| Crystal | Symmetry | Theory | Remark | Result |
|---|---|---|---|---|
| cubic NbN (100) on top of tetragonal CaO2 (001) | - | ML-r²SCAN+rVV10 with HSE06 band edges | this method failed a lab check | n-type barrier height 3.28 eV |
| Al2CaN3 | P-3m1 | ML-r2SCAN | - | estimated band gap 0.00 eV |
| LiMgAs | F-43m | ML-r²SCAN+rVV10 | - | mh* 0.66 m_e |
| MoNi4 on a β-Ga2O3 (001) substrate | - | ML-r²SCAN with HSE06 band edges | this method failed a lab check | n-type barrier height 0.76 eV |